- Ca4YNbTe12Mo2 in Cc: ML-r2SCAN+U and HSE06 εs 21.4
- Ni2OSe in Pmmn: ML-r2SCAN meta-GGA εs 18.4
- RbLaNi3Ge3S13 in C2/m: ML-r2SCAN and r2SCAN+rVV10 εs 10.5
- Rb2NaLuF6 in P21/c: ML-HSE06 hybrid DFT εs 7.9